Formula  Space group  Method  Result
Be12Er  #26  ML-r²SCAN  vt 5.93 km s⁻¹
AgLu5S8  #82  ML-r²SCAN shifted to the HSE06 gap  refractive index in the long-wavelength limit 2.59
Ru3Ta2Y  #123  ML-r²SCAN  DOS at EF 0.441 per eV per atom
Ba5Ge5Ru2W3  #23  ML-r²SCAN  C33 66 GPa
F5FeLi2  #12  ML-r²SCAN+U  highest spin moment in any atom-centred sphere 4.08 μ_B
AsMnNaS3  #150  ML-r²SCAN  splitting between the lowest CB and the next like-spin CB 0.02 eV
Ni21Zn6Zr2  #225  ML-r²SCAN  vibrational free energy at 600 K -130 meV/atom
As3Be2PSi2  #5  ML-r²SCAN  maximum thickness-shear electromechanical coupling coefficient k² 0.4 %
Ga2Ge2Ni2O9  #165  ML-r²SCAN+U  vibrational free energy at 1000 K -172 meV/atom
Sr6Cu3Re2Sb12Ir11  P1  ML-r²SCAN  Debye velocity 2.24 km s⁻¹
GaO8Si2Ta  #119  ML-r²SCAN shifted to the HSE06 gap  index of refraction at 589 nm for light polarized perpendicular to the c-axis 1.92
CaLu2O6Sn  #148  ML-r²SCAN  energy separation to the next conduction band 1.92 eV
Bi2Mn6SiTe3  #12  ML-r²SCAN+rVV10  width of the hyperbolic region 0.000 eV
Cd2Zn2SeS3  C2  ML-r²SCAN+rVV10  predicted direct band gap with SOC 1.70 eV
AgSc3Zn8  #160  ML-r²SCAN  ρλ product along the best axis 17.5 ×10⁻¹⁶ Ω m²
CoRh3Sn2Y2  #139  ML-r²SCAN  minimum plasma frequency 2.42 eV
NdPt2Cu  P4/mmm  ML-r²SCAN  minimum plasma frequency 3.65 eV
SrPtP2  R-3m  ML-r²SCAN  density of states at the Fermi energy 0.083 per eV per atom
Mg2ZnCr4CuO16  P-1  ML-r²SCAN+U+rVV10  ferromagnetic stabilization energy relative to the lowest competing magnetic order 0 meV per magnetic atom
Ac2LaZrNi8  I-4m2  ML-PBEsol  max. atomic moment 0.144 μ_B
CoInRu2Sc4  #166  ML-r²SCAN  net spin moment 0.000 Bohr magnetons per atom
Tl2NaRhBr6  P-3m1  ML-r²SCAN+rVV10  effective mass of holes in the c direction 2.70 m_0
Ca2In7Sn  #115  ML-r²SCAN  density 5.85 g/cc
BCo8Ir64  #162  ML-r²SCAN  absorptive part of the interband relative permittivity at 0.5 eV 193